# Surrogate-model predictions

With ML-HSE, we obtain for Ba3Si2B6O16 (P-1) a formation energy per atom of -2.85 eV atom⁻¹. With ML-r²SCAN+rVV10, we obtain for P4/nmm PrOCl(001) on Pa-3 RuSe2(100) (remark: this method failed a lab check) a separation work of 0.66 J m⁻². With ML-r²SCAN, we obtain for amorphous Y51Al49 oxynitride with 9% N (remark: a learned potential made the glass) a formation energy of -3.22 eV atom⁻¹. With ML-r²SCAN, we obtain for NaNb12C8P8 (P-3m1) a K_0 of 105 GPa. Calculations on Zr2Ga3Cu3 (R32) with ML-r²SCAN yield a K_0 of 127 GPa. With ML-HSE, we obtain for Sn2TeSe (R3m) an optical dielectric constant of 16.0. With ML-r²SCAN, we obtain for a neutral O vacancy in La8Sc7HfO24 (P-1) (O-rich) an E_form of 6.61 eV. Calculations on InTi2N (R-3m) with ML-r²SCAN yield a formation energy per atom of -1.15 eV atom⁻¹. With ML-r²SCAN, we obtain for YMg2Si2 (P-3m1) an ω_p of 4.27 eV. Calculations on Ca6FeRh5 (Cmce) with ML-r²SCAN yield a formation energy per atom of -0.29 eV atom⁻¹. With ML-HSE, we obtain for La3Y3Al2Te4C4 (P4/nmm) an estimated bandgap of 0.00 eV. With ML-r²SCAN+rVV10 with HSE06 band edges, we obtain for TiC(100)/monolayer BiOBr (remark: this method failed a lab check) an electron injection barrier of -0.20 eV. Calculations on β-(Al0.75Ga0.25)2O3/β-(In0.125Ga0.875)2O3, pseudomorphic on β-Al0.75Ga1.25O3(−201) with an ML model of a dielectric-dependent hybrid+SOC (remark: this method failed a lab check) yield a conduction band discontinuity ΔE_c (positive if higher in β-In0.25Ga1.75O3) of -1.36 eV. Calculations on Cu(N2)(PF6) (C2/c) with ML-r²SCAN+rVV10 yield a K_0 of 17.6 GPa. Calculations on amorphous Co78B14Mo8 with ML-r²SCAN (remark: a learned potential made the glass; the modulus is about 15% above a fully relaxed glass's) yield a Young's modulus (Y) of 172 GPa. With an ML model of an optimally tuned hybrid with spin-orbit coupling, we obtain for Cu3TaSb4 (P-43m) an estimated bandgap of 0.87 eV. Calculations on LiU2CuO2Te2 (P-4m2) with ML-r²SCAN yield an electron effective mass m* of 1.76 m0. Calculations on the (0001) surface of PdSe2 (P-3m1) with ML-optB86b-vdW yield a γ_surf of 0.33 J m⁻². With ML-r²SCAN+rVV10, we obtain for the (100) surface of NbF5 (C2/c) (from the bulk band edges) an ionization energy of 10.97 eV. Calculations on GeAlOxNy glass (Ge:Al = 57:43, O:N = 73:27) with ML-r²SCAN (remark: a learned potential made the glass) yield an estimated electronic gap counting tail states of 2.90 eV. With an ML model of a dielectric-dependent hybrid+SOC, we obtain for Ba0.5Sr0.5Zr0.5Hf0.5O3/La0.5Bi0.5ScO3 on KTaO3(001) (remark: this method failed a lab check) a conduction band discontinuity ΔE_c (positive if higher in La0.5Bi0.5ScO3) of -0.58 eV. With ML-r²SCAN+U, we obtain for Sr3Pd2MoO9 (P63/mmc) a m_h* of 2.26 m0. With ML-r²SCAN+rVV10, we obtain for Ga(010) on B-ended ScB2(0001) (aluminium diboride structure) (remark: this method failed a lab check) an ideal work of separation (W_sep) of 3.15 J m⁻². With ML-r²SCAN, we obtain for the (101) surface of Ba6ZnIn3 (P21/m) a γ_surf of 0.44 J m⁻². Calculations on Sr3YScO6 (P-1) (300 K) with ML-r²SCAN yield a k_L (no isotope scattering) of 4.1 W/m·K. Calculations on Sr5Ga3As3IO9 (P4/nmm) with ML-r²SCAN yield a K_0 of 73 GPa. With ML-r²SCAN, we obtain for the (111) facet of Al2ZnSnP2O10 (P21/c) an ionization energy of 6.38 eV. Calculations on monoclinic CuNbO3(110)/cubic PbSe(100) with ML-r²SCAN+rVV10 with HSE06 band edges yield a valence band discontinuity ΔE_v (positive if higher in CuNbO3) of -1.60 eV. Calculations on a native thallium interstitial (Tl(i)) in TlAlSiO4 (P21/c) with ML-r²SCAN with HSE06 band edges (remark: further charges may be stable) yield an ε(+1/0) − E_v of 3.68 eV. With ML-r²SCAN with HSE06 band edges, we obtain for an ErSi contact to N-terminated diamond(100) (remark: this method failed a lab check; 4f levels left out) an electron injection barrier of 3.42 eV. Calculations on a neutral S vacancy in MgScBiS4 (Imma) (S-rich) with ML-r²SCAN yield an E_form of 2.67 eV. With ML-r²SCAN with hybrid band edges, we obtain for the interface between GaO1.29N0.14 and 4H-SiC (remark: a learned potential made the glass; this method failed a lab check) a CBO (Ga1O1.29N0.14 minus 4H-SiC) of -1.13 eV.